Neural-network predictions (not first-principles results).

[ML-r²SCAN] GePrIr2Ag4 (R-3m): energy of the lowest plasmon mode = 11.7 eV
[ML-r²SCAN] ZrPbSe (P4/nmm, No. 129): energy of the lowest plasmon mode = 16.8 eV
[ML-r²SCAN] Sr₂Sc₂BSb₂ (I4/mmm, No. 139): energy of the lowest plasmon mode = 13.1 eV
[ML-r²SCAN] Ta₅W₄Cr (P4/mmm, No. 123): energy of the lowest plasmon mode = 22.6 eV
[ML-r²SCAN] Pd₆Ge₂Se (P-62m, No. 189): energy of the lowest plasmon mode = 16.4 eV
[ML-r²SCAN] Hf4N2BiSe (P-6m2): energy of the lowest plasmon mode = 18.3 eV
[ML-r²SCAN] NiRh₂AgC (P4/mmm, No. 123): energy of the lowest plasmon mode = 12.6 eV
[ML-r²SCAN] V2OsB2 (Immm): energy of the lowest plasmon mode = 22.7 eV